# ML estimates for real and hypothetical materials (not calculations)

- InAs/In0.375Al0.625As0.9375Sb0.0625 interface grown on InAs(001): ML-HSE06 + SOC (remark: this method failed a lab check) conduction band offset (second layer relative to the first layer) 0.7 eV
- AlAs0.3125P0.6875/Al0.0625Ga0.9375As on GaAs(001): ML-HSE06 + SOC (remark: this method failed a lab check) conduction band offset (second layer relative to the first layer) 0.3 eV
- CdSe/ZnTe0.9375Se0.0625 interface grown on ZnTe(001): ML-HSE06 + SOC (remark: this method failed a lab check) conduction band offset (second layer relative to the first layer) 1.3 eV
- Hg0.375Mg0.625Se0.0625Te0.9375/MgTe0.9375Se0.0625 interface grown on CdTe(001): ML-HSE06 + SOC (remark: this method failed a lab check) conduction band offset (second layer relative to the first layer) 1.0 eV
- Al0.4375Ga0.5625As/In0.75Ga0.25P on GaAs(001): ML-HSE06 + SOC (remark: this method failed a lab check) conduction band offset (second layer relative to the first layer) -0.4 eV
- In0.1875Al0.8125As0.9375P0.0625/Al0.25Ga0.75As0.8125Sb0.1875 on Ge(110): ML-HSE06 + SOC (remark: this method failed a lab check) conduction band offset (second layer relative to the first layer) 0.1 eV
- ZnS0.0625Se0.9375/Zn0.9375Mg0.0625S on GaAs(001): ML-HSE06 + SOC (remark: this method failed a lab check) conduction band offset (second layer relative to the first layer) 0.1 eV
- Ge0.375Si0.625/Ge0.03125Si0.96875 interface grown on Si0.25Ge0.75(001): ML-HSE06 + SOC (remark: this method failed a lab check) conduction band offset (second layer relative to the first layer) -0.3 eV